formula & method & remark & ideal work of separation (W$_{sep}$) [J m⁻²] \\
\hline
P4/mmm Sr$_{2}$Nb$_{5}$O$_{9}$ (001) grown on P6$_{3}$mc BeO (10$\bar{1}$0) & ML-r²SCAN+rVV10 & this method failed a lab check & 1.1 \\
R$\bar{3}$m PtCoO$_{2}$ (11$\bar{2}$0) grown on P6$_{3}$mc InN (11$\bar{2}$0), lattice match 2 & ML-r²SCAN+rVV10 & this method failed a lab check & 2.0 \\
P4/nmm TaMoN (001) grown on I4$_{1}$/amd MoB (001) & ML-r²SCAN+rVV10 & this method failed a lab check & 3.5 \\
Fd$\bar{3}$m ScNi$_{2}$ (111) grown on Pnma Zr$_{3}$N$_{4}$ (100) & ML-r²SCAN+rVV10 & this method failed a lab check & 3.1 \\
Pnma Sr$_{3}$GeO (001) grown on P2/c MgWO$_{4}$ (110), lattice match 2 & ML-r²SCAN+rVV10 & this method failed a lab check & 1.3 \\
Pm$\bar{3}$n W (100) grown on I$\bar{4}$2d ZnGeP$_{2}$ (110) & ML-r²SCAN+rVV10 & this method failed a lab check & 3.3 \\
P4/nmm LaOBr (001) grown on Pm$\bar{3}$m SrTiO$_{3}$ (100), lattice match 3 & ML-r²SCAN+rVV10 & this method failed a lab check & 0.4 \\
P63/mmc Tc(10-10) on I-42d MgGeP2(001) & ML-r²SCAN+rVV10 & this method failed a lab check & 3.3 \\
I41/amd ZrSiO4(100) on Pbam Pb3O4(110) & ML-r²SCAN+rVV10 & this method failed a lab check & 0.7 \\
Im$\bar{3}$m Mo (110) grown on I$\bar{4}$2d CuInSe$_{2}$ (101) & ML-r²SCAN+rVV10 & this method failed a lab check & 2.4 \\
P6$_{3}$/mmc PtSn (10$\bar{1}$0) grown on Fm$\bar{3}$m HfC (100) & ML-r²SCAN+rVV10 & this method failed a lab check & 1.7 \\
P6$_{3}$/m Nb$_{3}$Se$_{4}$ (10$\bar{1}$0) grown on Pm$\bar{3}$n W (110) & ML-r²SCAN+rVV10 & this method failed a lab check & 2.6 \\
Cmcm TiSi$_{2}$ (021) grown on Fm$\bar{3}$m GeTe (111) & ML-r²SCAN+rVV10 & this method failed a lab check & 1.0 \\
Fm$\bar{3}$m TaC (100) grown on P2$_{1}$3 FeSi (100) & ML-r²SCAN+rVV10 & this method failed a lab check & 3.2 \\
Fm-3m Na2S(110) on Fm-3m TaN(100) & ML-r²SCAN+rVV10 & this method failed a lab check & 0.8 \\
P6$_{3}$/mmc LaSeF (0001) grown on I4/mmm Ba$_{4}$Sb$_{2}$O (001) & ML-r²SCAN+rVV10 & this method failed a lab check & 0.8 \\